ML-r²SCAN+rVV10 gives Pb₃Rh₂SnFe₄Zr₂Cs₁₂ (space group #19) a volume of 40 Å^3/atom.
ML-r²SCAN+rVV10 shifted to the HSE06 gap gives Rb2Pb3F8 (space group C2/m) a double refraction for 589 nm light of 0.03.
ML-DFT (r2SCAN) predicts that CrHf₅Sb₂ (space group #140) has a mean acoustic wave velocity of 2.5 km s⁻¹.
ML-DFT (r2SCAN) predicts that MoCu₆Nb (space group #65) has a maximum plasma energy ħω_p of 4.9 eV.